Estimates, from a fitted model

Columns: ML-estimated elastic stiffness constant C12 [GPa]; ML-estimated compression modulus [GPa]; ML-estimated shear modulus G [GPa]; ML-estimated volume per atom [Å³]; ML-estimated thermal conductivity λ [W/mK]
Ta0.91Re0.09: 159 214 83 17.78 29
Mo0.34Nb0.66: 145 207 60 17.06 78
Zr3Cu: 66 101 41.9 20.1 13
Nb0.11Mo0.89: 158 254 124 15.73 110
La3Ni14Al4Mn: 95 132 58 14.63 15
Zn0.1Hg0.9Te: 38.3 44.1 15.0 33.0 0.9
HgMo1.42Fe0.58O4: 97 104 38.9 13.76 2.3
MgP2: 38.1 51 24.9 22.4 7.2
HoSc2Fe2F15: 27.5 52 33.7 14.93 3.2
NaCsCl2 (#225): 10.3 19.1 9.6 30.7 1.0
F2: 3.57 4.01 3.52 15.15 2.3
Bi0.96Sb0.04: 25.1 34.6 12.9 34.7 9
ScRhAu2: 134 167 63 16.43 41
Ge5N6: 150 198 104 12.16 52
LaB3: 46.8 142 112 12.85 41
InSb0.7Te0.3 (#216): 31.4 45.3 20.4 33.4 5.3
Eu3Ga4Co4: 48.3 73 35.4 18.83 6.0
Sm2CrSbO7: 122 187 87 12.27 2.9
Fe0.36Mo0.64 (P63/mmc): 160 254 98 13.95 14
CdMoCl6: 8.6 17.6 9.6 24.7 1.5
TbAsS4: 17.0 45.1 19.9 23.3 2.1
Ta0.48Mo0.52: 163 230 87 16.63 120
DyFe4Al9Si6: 69 130 89 14.36 7.7